Estimates, from a fitted model

For each compound: ML-estimated elastic constant C11 [GPa]; ML-estimated bulk modulus [gigapascals]; ML-estimated hardness [GPa]
Cs2AgLaBr6 38 19.5 0.76
Sr(ClO3)2 [No. 205] 43 28.8 1.26
K7N3 28 17.6 0.84
MoSrTa 140 59 3.04
FeH3 240 107 5.4
Re0.81Rh0.19 589 346 7.0
Ag0.95Au0.05 130 108 1.46
ordered Cs2.25K0.75BiCl6 32 16.4 0.64